Note: every value here is a machine-learned estimate of the named method's result; none was calculated or measured. Some random noise has been added.

Our estimated r2SCAN estimate of the interface segregation energy (lowest-energy interface site minus semiconductor bulk site) for the Al (fcc)/Si(001) interface with the Zn-on-Si substitution (remark: an idealized interface) is -1.3 eV.
With exchange and correlation described by estimated r2SCAN, the solute segregation energy (energy with the dopant at its preferred interface site less that with it in the semiconductor) for one Al atom in place of a host Si atom at the buried interface of HfSn (relaxed from COD 2310242)-covered Si(001) (remark: an idealized interface) is -0.8 eV.
Result for one vanadium atom in an interstitial position in the interfacial region of V3Sn (relaxed from COD 1540204)/Si(110) (remark: an idealized interface), estimated r2SCAN level, segregation energy: -2.74 eV.
For the segregation energy (best interface site versus semiconductor bulk, negative values favour pile-up) for the YAs/Si(001) heterointerface hosting N at an interstitial site (remark: an idealized interface), the estimated r2SCAN value is -2.8 eV.
Property: dopant segregation energy (best interface site relative to the semiconductor interior, negative if the interface is preferred); system: Si on a host lattice site at the interface of IrGe (MnP type) on Ge(110) (remark: an idealized interface); estimated r2SCAN value: -0.9 eV.
We consider one Al atom in an interstitial position at the interface that Si(110) forms with Mo3Ge (remark: an idealized interface), for which the estimated r2SCAN segregation energy (dopant energy at the best interface site minus that inside the semiconductor) is about -2.5 eV.
At the estimated r2SCAN level, the dopant segregation energy (best interface site relative to the semiconductor interior, negative if the interface is preferred) for Mg at a site normally held by Si sitting between the K film and the Si(001) surface (remark: an idealized interface) is -2.4 eV.
According to estimated r2SCAN, the segregation energy per dopant atom for the Li_i defect at the buried interface of Gd3Si5-covered SiGe(110) (remark: an idealized interface) equals -1.04 eV.
Estimated r2SCAN predicts the interface segregation energy (referenced to the dopant inside the semiconductor, negative if the best interface site attracts it) for H at an interstitial site at the interface of Ge(111) with an overlayer of Yb (remark: an idealized interface) to be -1.9 eV.
The estimated r2SCAN value of the segregation energy (best interface site versus semiconductor bulk, negative values favour pile-up) for substitutional C on the Si site at the interface of YSi (CrB type) on SiGe(110) (remark: an idealized interface) is 0.1 eV.
Applied to Lu3Si5 on Ge(110) with the Be-on-Ge substitution at the interface (remark: an idealized interface), estimated r2SCAN gives the energy of segregation (dopant at the optimal interface site minus dopant in the semiconductor) as -0.95 eV.
Turning to substitutional C at the boundary between Ge(001) and a film of LaSi2 (remark: an idealized interface), the estimated r2SCAN dopant segregation energy amounts to -1.8 eV.
Within estimated r2SCAN, the bulk-to-interface transfer energy (dopant energy at the best interface site minus that in the semiconductor) for P substituting for Si at the junction of ScIr2 and SiGe(110) (remark: an idealized interface) comes to -1.51 eV.
This section concerns O at an interstitial site at the Ru/Si(111) interface (remark: an idealized interface), whose interface segregation energy (lowest-energy interface site minus semiconductor bulk site) in estimated r2SCAN is -0.2 eV.
Estimated r2SCAN predicts the segregation energy per dopant atom for P at a site normally held by Si at the boundary between Si(110) and a film of ZrW2 (remark: an idealized interface) to be about -0.8 eV.
